# Estimates from a network trained on simulations for materials that may not exist

With ML-r2SCAN, we obtain for a neutral Ge vacancy defect in monoclinic Ti2CrGe2MoO14 in C2 (Ge-rich) an E_f of 8.53 eV.

With ML-r2SCAN, we obtain for a neutral Li vacancy defect in orthorhombic LiSc3TiPt3 in Pmn21 (Li-rich) an E_f of 1.12 eV.

Calculations on a neutral O vacancy defect in tetragonal Ta8CO4 in P-4m2 (O-rich) with ML-r2SCAN yield an E_f of 4.15 eV.

With ML-r2SCAN+rVV10, we obtain for a neutral S vacancy defect in cubic AgFe2S4 in Fd-3m (S-rich) an E_f of 1.26 eV.

With ML-r2SCAN+rVV10, we obtain for a neutral Se vacancy defect in orthorhombic Rb2LiTaSe4 in Fddd (Se-rich) an E_f of 3.90 eV.

With ML-r2SCAN, we obtain for a neutral Ni vacancy defect in cubic Lu3Ni5O12 in Ia-3d (Ni-rich) an E_f of 4.01 eV.

With ML-r2SCAN, we obtain for a neutral N vacancy defect in trigonal Zr8Sn2C3N3 in P-3m1 (N-rich) an E_f of 3.57 eV.

Calculations on a neutral Zn vacancy defect in orthorhombic ZnGeSe2 in Pnma (Zn-rich) with ML-r2SCAN+rVV10 yield an E_f of 2.32 eV.

Calculations on a neutral Al vacancy in Al4PdPt in R-3 (Al-rich) with ML-r2SCAN yield an E_f of 1.83 eV.

With ML-r2SCAN, we obtain for a neutral Pt vacancy defect in cubic Mn3PtN in Pm-3m (Pt-rich) an E_f of 2.54 eV.

Calculations on a neutral N vacancy defect in triclinic MgGa3ON3 in P1 (N-rich) with ML-r2SCAN yield an E_f of 3.70 eV.

Calculations on a neutral O vacancy defect in monoclinic ZrSi2O6 in C2/c (O-rich) with ML-r2SCAN yield an E_f of 5.83 eV.

Calculations on a neutral O vacancy defect in hexagonal CaGe12O19 in P63/mmc (O-rich) with ML-r2SCAN yield an E_f of 3.62 eV.

With ML-r2SCAN+rVV10, we obtain for a neutral Te vacancy defect in trigonal RbHg2AlTe4 in P3121 (Te-rich) an E_f of 1.60 eV.

With ML-r2SCAN, we obtain for a neutral Cu vacancy defect in cubic Sc2AgCu in Fm-3m (Cu-rich) an E_f of 1.08 eV.

With ML-r2SCAN, we obtain for a neutral Ir vacancy defect in cubic Zn2Cr3Cd2Sb3Ir2Se16 in P4332 (Ir-rich) an E_f of 1.83 eV.

Calculations on a neutral O vacancy defect in orthorhombic Ta3BiSb4O15 in Pnnm (O-rich) with ML-r2SCAN yield an E_f of 3.81 eV.

Calculations on a neutral Cu vacancy defect in orthorhombic CuTa2O6 in Pbcn (Cu-rich) with ML-r2SCAN yield an E_f of 3.46 eV.

With ML-r2SCAN, we obtain for a neutral Cl vacancy defect in monoclinic YCl2 in P21/m (Cl-rich) an E_f of 4.57 eV.

With ML-r2SCAN, we obtain for a neutral O vacancy defect in monoclinic Ag2Sc2Te3O in C2 (O-rich) an E_f of 5.67 eV.

With ML-r2SCAN+rVV10, we obtain for a neutral Ag vacancy defect in orthorhombic AgHgCd2InSeS4 in C2221 (Ag-rich) an E_f of 1.17 eV.

Calculations on a neutral Te vacancy in GeSbTe in Pnna (Te-rich) with ML-r2SCAN yield an E_f of 1.41 eV.

With ML-r2SCAN+rVV10, we obtain for a neutral Te vacancy in RbCaSr2GaSbNTe2 in P21/c (Te-rich) an E_f of 4.45 eV.

With ML-r2SCAN, we obtain for a neutral B vacancy defect in tetragonal ScB4 in P4/mbm (B-rich) an E_f of 1.75 eV.